# Machine-learning estimates for real and hypothetical materials (not first-principles results)

- Cs3TaP8 in C2: ML-DFT (r2SCAN) electron Frohlich coupling 2.47
- Bi2 Ga1 I1 O4 in P4/mmm, tetragonal: ML-DFT (r2SCAN) electron Frohlich coupling 1.20
- Al1 Cu1 O8 S2 in C2/m, monoclinic: ML-DFT (r2SCAN) electron Frohlich coupling 2.88
- pyrochlore Tb2Hf2O7: ML-DFT (r2SCAN) electron Frohlich coupling 2.46
- As2 H4 Mg1 O4 in C2/c, monoclinic: ML-r²SCAN+rVV10 and r²SCAN electron Frohlich coupling 3.26
- Nb3 Nd1 O9 in P21, monoclinic: ML-DFT (r2SCAN) electron Frohlich coupling 3.05
- Br1 Ca1 N1 Sr1 in P1, triclinic: ML-DFT (r2SCAN) electron Frohlich coupling 1.92
- Ag1 S1 Te1 Y1 in P21, monoclinic: ML-DFT (r2SCAN) electron Frohlich coupling 1.08
- Cs2 I6 O18 Ti1 in R-3, rhombohedral: ML-DFT (r2SCAN) electron Frohlich coupling 6.6
- Ca1 O8 P2 Zr1 in C2/c, monoclinic: ML-DFT (r2SCAN) electron Frohlich coupling 7.1
- Bi2Te3 in C2/m: ML-r²SCAN+rVV10 and r²SCAN electron Frohlich coupling 0.285
- Al4 As4 Hg1 Se1 in R3m, rhombohedral: ML-DFT (r2SCAN) electron Frohlich coupling 0.305
- BaCaPF in P4/nmm: ML-DFT (r2SCAN) electron Frohlich coupling 2.29
- Nb1 Nd1 Se4 in C2/c, monoclinic: ML-DFT (r2SCAN) electron Frohlich coupling 1.23
- C20H18OS in P-1: ML-DFT (r2SCAN) electron Frohlich coupling 2.10
- Al1 Au1 S2 in I-42d, tetragonal: ML-r²SCAN+rVV10 and r²SCAN electron Frohlich coupling 0.47
- Bi2 O1 Se2 in Cmc21, orthorhombic: ML-DFT (r2SCAN) electron Frohlich coupling 0.92
- Mg2 O6 Si1 Zn2 in P21/c, monoclinic: ML-DFT (r2SCAN) electron Frohlich coupling 1.88
- BaHf(AlO3)2 in R-3: ML-DFT (r2SCAN) electron Frohlich coupling 3.40
- As4 Mg1 O7 in C2/c, monoclinic: ML-DFT (r2SCAN) electron Frohlich coupling 3.01
- C1 Cl1 K1 O3 Sr1 in P-62m, hexagonal: ML-DFT (r2SCAN) electron Frohlich coupling 4.1
- Al1 Cu2 In1 Se3 Te1 in P1, triclinic: ML-DFT (r2SCAN) electron Frohlich coupling 0.173
- Ca2 Mg1 O1 Sb2 Zn1 in I4mm, tetragonal: ML-r²SCAN+rVV10 and r²SCAN electron Frohlich coupling 0.66
- Ce1 Se4 Sr2 in I4/mmm, tetragonal: ML-r²SCAN+rVV10 and r²SCAN electron Frohlich coupling 8.3
- Cs1 O2 P1 S1 in P-1, triclinic: ML-DFT (r2SCAN) electron Frohlich coupling 4.0
- KBaInP2 in Pbcm: ML-DFT (r2SCAN) electron Frohlich coupling 0.89
- H2 Sn1 Sr3 in Cmcm, orthorhombic: ML-DFT (r2SCAN) electron Frohlich coupling 0.62
- Be1 Cu2 Ge1 S4 in I-42m, tetragonal: ML-r²SCAN+rVV10 and r²SCAN electron Frohlich coupling 0.246
- As1 Ba5 K1 Mo2 O10 Si2 in P-1, triclinic: ML-DFT (r2SCAN) electron Frohlich coupling 3.45
- B1 Be2 Br2 H4 N1 O3 in R3, rhombohedral: ML-r²SCAN+rVV10 and r²SCAN electron Frohlich coupling 1.85
- Al2 Mo1 O6 in P42/mnm, tetragonal: ML-DFT (r2SCAN) electron Frohlich coupling 2.12
- F3 In1 in Pm, monoclinic: ML-DFT (r2SCAN) electron Frohlich coupling 3.73